monoclinic Sr₂Pt₂Zn [C2/c] / ML-DFT (r2SCAN) / shear modulus 30.0 GPa
amorphous Hf46Al35Fe19 oxynitride with 29% N / ML-r2SCAN+rVV10 (remark: a learned potential made the glass) / formation energy -2.70 eV/atom
a-Co₀.₆₄Hf₀.₁₅Si₀.₀₇B₀.₁₄ / ML-DFT (r2SCAN) (remark: a learned potential made the glass) / formation energy -0.16 eV/atom
orthorhombic SrSc₂S₄ [Pnma], F on the S site (FS), under the most favorable growth conditions for the defect / ML-r2SCAN with HSE06 band edges (remark: further charges may be stable) / formation energy with Fermi level in mid gap 0.02 eV
film of largely disordered CuHf on amorphous HfO₂, with 4.5 interfacial O atoms per nm² / ML-DFT (r2SCAN) (remark: a learned potential made the glass) / unrelaxed work of separation 3.94 J/m²
tetragonal Ba₂ZrO₄(001)/cubic LaP(100) interface / ML-r2SCAN+rVV10 (remark: this method failed a lab check) / work of separation 0.77 J/m²
ZrRu5S6O5 [P42/mnm], neutral S vacancy, S-rich / ML-DFT (r2SCAN) / formation energy 3.05 eV
Zr₂Ni/F-terminated diamond(001) metal-semiconductor junction / ML-DFT (r2SCAN) / interface energy -2.31 J/m²
melt-quenched amorphous Ge₀.₃₆Sb₀.₅₃Te₀.₁₁ / ML-r2SCAN with HSE06's shift (remark: a learned potential made the glass; this method failed a lab check) / estimated Tauc gap 0.27 eV
monoclinic CaZn₂O₃ [C2/c] / ML-r2SCAN+rVV10 / formation energy -2.15 eV per atom
Ni₂B/6H-SiC(0001) metal-semiconductor junction / ML-r2SCAN with HSE06 band edges (remark: this method failed a lab check) / electron barrier 1.26 eV
scheelite CaWO₄(001)/tetragonal InGaAs₂(112) [zincblende (110)] interface / ML-r2SCAN+rVV10 (remark: this method failed a lab check) / work of separation 0.42 J/m²
melt-quenched amorphous In₀.₉P₀.₁O₁.₆ / ML-r2SCAN+rVV10 (remark: a learned potential made the glass) / density 6.46 g/cm³
triclinic CdMn₂UO₆ [P-1], (Mn_U + U_Mn) defect complex, charge: 0 / ML-r2SCAN+U / energy to exchange two nearby atoms 1.77 eV
orthorhombic HfAu [Cmcm] / ML-DFT (r2SCAN) / phonon-limited resistivity at 300 K 35.3 μΩ cm
Pt(111) bonded to BeAl₂O₄(100) / ML-r2SCAN+rVV10 (remark: this method failed a lab check) / work of separation 1.56 J/m²